A fitted model's guesses for possibly hypothetical materials

formula & space group & theory & κ$_L$ (avg., isotopically pure, 300 K, r2SCAN-BTE) [W/(m K)] \\
\hline
CsPrI$_4$ & P$\bar{1}$ & ML-r²SCAN & 0.273 \\